Machine-learning estimates, not calculations

Within ML-predicted r2SCAN+rVV10, the hexagonal Nb3S4(10-10)/tetragonal GeO2(100) interface (remark: this method failed a lab check: work of separation) is found to have a separation work of 1.51 J/m².